crystal; symmetry; case; theory; remark; result
rhombohedral LaAlO₃(011̄2)/orthorhombic PdP₂O₆(210) interface; -; -; ML-r²SCAN+rVV10 with HSE06 band edges; -; hole barrier from LaAlO₃ into PdP₂O₆ 0.50 eV
Br9 Li3 Rb2 Tc1; Pca2₁, orthorhombic; -; ML-r²SCAN+rVV10; -; shear modulus μ 8.9 GPa
O2 Pu2 Se1; P3̄m1, trigonal; -; ML-HSE; -; estimated energy gap 1.66 eV
Ga1 Sc1; Pm3̄m, cubic; -; ML-r²SCAN; -; bulk elastic modulus 84 GPa
Cu6 Pd1 Zn2(121) surface; Immm, orthorhombic; -; ML-r²SCAN; -; surface formation energy 1.44 J/m²
Cs2NbSbAs4O16; P-3m1; -; ML-r²SCAN+rVV10; -; E_f -1.78 eV atom⁻¹
Ag2MgScF7; Imm2; -; ML-HSE; -; electronic contribution to the dielectric constant 2.35
amorphous aluminum tantalum hafnium oxide (Ta/(Al+Ta+Hf) = 0.37, Hf/(Al+Ta+Hf) = 0.22); -; -; ML-r²SCAN with HSE06's shift; "a learned potential made the glass; this method failed a lab check"; estimated optical band gap (Tauc) 4.94 eV
Ba1 Sm2 Zn1; Cmcm, orthorhombic; -; ML-r²SCAN; 4f levels left out; estimated energy gap 0.00 eV
Bi1 O3 Si1; P2₁/c, monoclinic; -; ML-r²SCAN; -; static k value 17.9
amorphous Si66Al30Ta4 oxide; -; -; an ML model of a learned potential; -; specific mass 2.52 g/cm³
AlGaSb (Al fraction 0.3125)/MgS₀.₁₂₅Se₀.₃₁₂₅Te₀.₅₆₂₅ heterojunction on a (001) InAs substrate; -; -; ML-HSE06+SOC; this method failed a lab check; hole barrier from Al₀.₃₁₂₅Ga₀.₆₈₇₅Sb into MgS₀.₁₂₅Se₀.₃₁₂₅Te₀.₅₆₂₅ 1.62 eV
Ga1 Ge1 S1; R3̄m, rhombohedral; temperature: 300; ML-r²SCAN+D4; -; isotropic average of the lattice thermal conductivity tensor at 300 K without isotopic disorder (phonon Boltzmann equation, r2SCAN meta-GGA) 17.7 W/(m·K)
Fe; Fm-3m; dilute Ge solute; ML-r²SCAN; -; E_sol relative to the pure solute element -0.33 eV
Al1 Cd1 Cu1 Te3; Cc, monoclinic; -; ML-r²SCAN; without LO-TO splitting; highest Γ-point phonon frequency 327 1/cm
Hf2SnS6; P-31m; -; ML-HSE; -; estimated energy gap 1.25 eV
AgTaO₃/LaAlO₃ heterojunction on a (001) SrTiO₃ substrate; -; -; an ML model of a dielectric-dependent hybrid+SOC; this method failed a lab check; hole barrier from AgTaO₃ into LaAlO₃ 0.65 eV
WRh₃/AlN(101̄0); -; -; ML-r²SCAN; -; interface energy E_int 2.66 J/m²
Ac1 K1 O8 Te2; P4/nnc, tetragonal; -; ML-r²SCAN; -; E_f -1.81 eV atom⁻¹
orthorhombic CsPbBr₃(010)/rhombohedral NaN₃(011̄2) interface; -; -; ML-r²SCAN+rVV10 with HSE06 band edges; -; hole barrier from CsPbBr₃ into NaN₃ 1.02 eV
amorphous AlBaBON (27.3 at.% Al, 11.4 at.% Ba, 6.8 at.% B, 38.1 at.% O and 16.3 at.% N); -; -; ML-r²SCAN+rVV10; a learned potential made the glass; E_form -2.55 eV atom⁻¹
La3Ru; P21; (011) surface; ML-r²SCAN; -; surface formation energy 0.74 J/m²
amorphous La77N23 oxide; -; -; ML-r²SCAN with HSE06's shift; "a learned potential made the glass; this method failed a lab check"; estimated optical band gap (Tauc) 3.95 eV
Ag1 Co1 H6 N6 O8 Sn10; P1̄, triclinic; -; ML-r²SCAN+rVV10; -; average electron effective mass 0.96 m₀